| compound | space group | functional | remark | highest-frequency Γ mode without LO–TO splitting [cm^-1] |
|---|---|---|---|---|
| orthorhombic La2YSc2Ga3S12 | P2_12_12_1, No. 19 | ML-r2SCAN meta-GGA | without LO-TO splitting | 401 |
| Ba(OH)Cl | Pnma | ML-r²SCAN+rVV10 | without LO-TO splitting | 3775 |
| YAgSnS3 | Pnma | ML-r2SCAN meta-GGA | without LO-TO splitting | 314 |
| Hg2V2O7 | P-1 | ML-HSE06 hybrid DFT | without LO-TO splitting | 970 |